Estimated by a model fitted to DFT

Calculations on a single As atom replacing C and the Zr_C substitutional defect on neighbouring sites in 4H-SiC [P63mc] with ML-HSE06 (remark: shallow levels aren't counted) yield a +2/+1 level below the conduction band minimum of 2.01 eV.
Calculations on a complex of a Nb_Hf substitution and interstitial F in monoclinic HfO2 with ML-HSE06 yield a binding energy associated with Nb_Hf(0) + F_i(-1) → Nb_Hf–F_i(-1) of 0.14 eV.
With ML-estimated HSE06, we obtain for C on Si's site next to interstitial Si in diamond cubic Si [Fd-3m] a binding energy of the pair in charge state -1 of 1.48 eV.